According to ML-r2SCAN+U and HSE06, C₁₀H₁₅CuN₃O₄ in P1̄, No. 2 has a static dielectric constant κ of 3.95.
At the ML-DFT (r2SCAN) level, BeFO₄SbSr in Cc, No. 9 shows a static dielectric constant κ of 11.5.
At the ML-r2SCAN+rVV10 level, Br₄F₈Sb₂Sr in P6̄, No. 174 shows a static dielectric constant κ of 6.51.
At the ML-DFT (r2SCAN) level, Ba3SrTa2O9 in P-1 shows a static dielectric constant κ of 31.9.
According to ML-DFT (r2SCAN), Ga2GeSe2S2 in P3 has a static dielectric constant κ of 10.8.
According to ML-DFT (r2SCAN), LuB3O6 in Pca21 has a static dielectric constant κ of 9.9.
According to ML-r2SCAN+U, with HSE06's ε∞, FeLa₂O₁₂Ta₃ in Pc, No. 7 has a static dielectric constant κ of 52.4.
At the ML-DFT (r2SCAN) level, Bi₂Br₈Nb₂O₇STl₂ in C2/c, No. 15 shows a static dielectric constant κ of 21.3.